Estimates, from a fitted model

# ML-estimated static dielectric constant; ML-estimated melting temperature [kelvin]
LiBiCrWO8: 29 1141
Pm-3m Sr2.4Ca0.6Bi1.06N0.97O0.05: 25 1688
K2CoH4S2O10: 5.9 751
Bi0.16Y0.84VO4: 14 1847
Zr3CoH2O8: 18 1630
BaEr2MnS5: 18 1784
P21/c Li6La3GdO9: 22 1770
BaAl8S13: 12 1424
Ba2Cu(IO)2: 9 1198
BaTi0.37Hf0.63O3: 57 2593
Ba2YbNbCe0.0126Pr0.0054O6.04: 34 2537
Ba3EuTa4NiO15: 33 1966
PbSn0.3Zr0.7O3: 140 1616
LaMnSe3: 22 1546
Ca6Mg3Sc6TeO20: 17 1929
Sr6Li2Ni3Si7O24: 9 1773
Ba1.8432Sr0.0768Nd0.04Ce0.04MgGe2O7: 9 1760
SrC0.9Ba0.1O3: 9 1416
CaFe2Si2O8: 10 1515
Nd4Ge3Se6O6: 15 1388
Cmcm ZnHf2O5: 13 2246
Na2LiNdB2O6: 11 1458
FCl: 3.7 176
Gd2SnCoO6: 17 2061
Na3Mn3AgCl10: 7.4 714
Li2W1.6Te0.4O7: 15 1156
InCl3 (indium(III) chloride): 6.4 681
CsTl2Br2Cl: 17 679
Li2Sb4SO10: 11 858
K2ZnTiO4: 9 1415
Al2Ga3As5: 12 1480
Y2Ti2GeO9: 25 1812